Approximate values from a learned model for materials that may not exist (not calculations)

Calculations on CuSbSe(011) (Pnma, orthorhombic) with ML-r2SCAN meta-GGA yield a work function of 4.80 eV.

With ML-r²SCAN+rVV10, we obtain for Ce4K6Li2O3S9 (P21, monoclinic) a valence-band hole effective mass of 4.7 mₑ.